B1 sodium iodide (110)/rhombohedral RbLaO₂(101̄4) was studied in ML-r²SCAN+rVV10 with HSE06 band edges, where its valence-band edge of NaI above that of RbLaO₂ equals -0.48 eV. a titanium diboride contact to Cd₂SeTe(001) was studied in ML-r²SCAN, where its interfacial energy per unit area (γ_int) equals 1.95 J/m^2. A N substitutional on S in Na5 S6 Sb1 Se2 W1 in No. 6 was studied in ML-r²SCAN with HSE06 band edges (remark: further charges may be stable), where its (−1/0) thermodynamic transition level above the valence band edge equals 1.10 eV. The (105) surface of Co1 Ni2 P1 Zr1 in No. 139 was studied in ML-r²SCAN+rVV10, where its workfunction equals 4.29 eV. Within ML-r²SCAN, Bi1 Lu3 Mn1 Rb1 S8 in No. 119 is found to have an incompressibility of 47.0 GPa. Bi8 Ca9 Ti7 in No. 216 was studied in ML-r²SCAN, where its ΔEf equals -0.57 eV per atom. Within ML-r²SCAN, Co1 Ni2 Sc4 Zn5 in No. 65 is found to have a bare plasma frequency ωpl of 3.17 eV. The (001) surface of Dy3 Ni4 U2 in No. 12 was studied in ML-r²SCAN, where its workfunction equals 3.06 eV.